Machine-learning estimates, not calculations

SrMg(111)/AuZn(111) interface / ML-estimated r2SCAN+rVV10 / work of separation: 2.7 J/m^2
Hf(0001)/ZnSnF6(01-12) interface / ML-estimated r2SCAN+rVV10 (remark: this method failed a lab check: work of separation) / work of separation: 4.02 J/m^2
LaCd(111)/BaF2(111) interface / ML-estimated r2SCAN+rVV10 (remark: this method failed a lab check: work of separation) / work of separation: 0.65 J/m^2
film of La(111) on Y2Si2O7(110) / ML-estimated r2SCAN+rVV10 (remark: this method failed a lab check: a work of adhesion's change between two substrates) / work of separation: 1.23 J/m^2
CuTe(001)/BeTe(100) interface / ML-estimated r2SCAN+rVV10 (remark: this method failed a lab check: work of separation) / work of separation: 0.32 J/m^2
Cu3Al(001)/TaN(10-10) (P-62m) interface / ML-estimated r2SCAN+rVV10 / work of separation: 3.36 J/m^2
film of Tl(0001) on N-terminated Ti3AlN(001) / ML-estimated r2SCAN+rVV10 (remark: this method has passed no lab check, and failed one on pairs that react) / work of separation: 1.23 J/m^2
NiSb2(010)/cubic C(111) interface / ML-estimated r2SCAN+rVV10 (remark: this method failed a lab check: work of separation) / work of separation: 2.46 J/m^2
LaOCl(001)/LiZnP(110) interface / ML-estimated r2SCAN+rVV10 / work of separation: 0.29 J/m^2
AuZn(110)/NaRhO2(10-14) interface / ML-estimated r2SCAN+rVV10 (remark: this method failed a lab check: work of separation) / work of separation: 1.86 J/m^2
MoN(11-20)/AlN(11-20) interface / ML-estimated r2SCAN+rVV10 (remark: this method failed a lab check: work of separation) / work of separation: 2.97 J/m^2
I41/a CaMoO4(001) on P42/nmc HfO2(100) / ML-estimated r2SCAN+rVV10 / work of separation: 0.92 J/m^2